To the reader: each result here is what a machine-learned model estimates the named functional would give, not a calculation or measurement. Some random noise has been added.

[estimated HSE06 hybrid DFT] The association energy (neutral defects, energy cost of separating the pair) for a substitutional sodium impurity at the beryllium site complexed with interstitial iron (Na_Be–Fe_i) in wurtzite beryllium oxide (P63mc, #186) is 7.8 eV.
For the ZrW₂/Si(110) interface with H at an interstitial site (remark: an idealized interface), the estimated r2SCAN meta-GGA solute segregation energy (energy with the dopant at its preferred interface site less that with it in the semiconductor) is about -0.96 eV.
Turning to one Cu atom in an interstitial position located at the Si(111)/CrGe (FeSi type) boundary (remark: an idealized interface), the estimated r2SCAN meta-GGA bulk-to-interface segregation energy amounts to -1.01 eV.
Next is a Br–vacancy defect pair (Br_O–V_O) in m-hafnium dioxide, where estimated HSE06 hybrid DFT puts the binding energy of the complex for neutral pair from neutral constituents (energy cost of separating the pair) at about 0.8 eV.
